Estimates for ideal, clean interfaces

1. CrB<sub>4</sub>(100)/IrGe(011) interface: ML-predicted r2SCAN+rVV10 W<sub>sep</sub> 4.1 J/m²
2. PdAs<sub>2</sub>(100)/AlInAs<sub>2</sub>(100) [zincblende (110)] interface: ML-predicted r2SCAN+rVV10 (remark: this method failed a lab check: work of separation) W<sub>sep</sub> 1.25 J/m²
3. P212121 BaGeO3(001) on Pmn21 Te2SO7(110): ML-predicted r2SCAN+rVV10 W<sub>sep</sub> 0.79 J/m²
4. Cd<sub>2</sub>GeAs<sub>4</sub>(100)/RbSmO<sub>2</sub>(0001) interface: ML-predicted r2SCAN+rVV10 W<sub>sep</sub> 0.44 J/m²
5. PmPo(100)/AlSb(100) interface: ML-predicted r2SCAN+rVV10 (remark: this method failed a lab check: work of separation) W<sub>sep</sub> 1.27 J/m²
6. P6/mmm ZrB2(10-11) on F-43m BP(110): ML-predicted r2SCAN+rVV10 (remark: this method failed a lab check: work of separation) W<sub>sep</sub> 2.69 J/m²
7. Sn(100)/Pt<sub>5</sub>Se<sub>4</sub>(001) interface: ML-predicted r2SCAN+rVV10 W<sub>sep</sub> 1.22 J/m²
8. Al<sub>3</sub>Sc(111)/CaMoO<sub>4</sub>(001): ML-predicted r2SCAN+rVV10 (remark: this method failed a lab check: a work of adhesion's change between two substrates) W<sub>sep</sub> 0.95 J/m²
9. 4H SiC(10-10) on I41/amd LuVO4(110): ML-predicted r2SCAN+rVV10 W<sub>sep</sub> 1.75 J/m²
10. Ir(111)/Sc<sub>2</sub>Si<sub>2</sub>O<sub>7</sub>(110) interface: ML-predicted r2SCAN+rVV10 (remark: this method failed a lab check: work of separation) W<sub>sep</sub> 1.09 J/m²
11. Cmce KO(110) on P-4m2 CdZnTe2(001) [zincblende (100)]: ML-predicted r2SCAN+rVV10 W<sub>sep</sub> 0.65 J/m²
12. HoRh(110)/ErSb(100) interface: ML-predicted r2SCAN+rVV10 W<sub>sep</sub> 1.75 J/m²
13. Cu(001)/O-terminated PtCoO<sub>2</sub>(01−11): ML-predicted r2SCAN+rVV10 (remark: this method has passed no lab check, and failed one on pairs that react) W<sub>sep</sub> 2.25 J/m²
14. Ir(100)/Cs<sub>2</sub>S(001) interface: ML-predicted r2SCAN+rVV10 (remark: this method failed a lab check: work of separation) W<sub>sep</sub> 1.45 J/m²
15. Ca(001) on LaB6(111) (calcium hexaboride structure): ML-predicted r2SCAN+rVV10 (remark: this method has passed no lab check, and failed one on pairs that react) W<sub>sep</sub> 1.43 J/m²
16. Pm-3m AuZn(110) on Fm-3m TiC(100): ML-predicted r2SCAN+rVV10 W<sub>sep</sub> 2.12 J/m²